Properties predicted by machine learning for possibly hypothetical materials (not simulated directly):

When IrRhZrTa (F-43m, cubic) is calculated with ML-r²SCAN, the dip reflectivity R_dip is 39.1 %.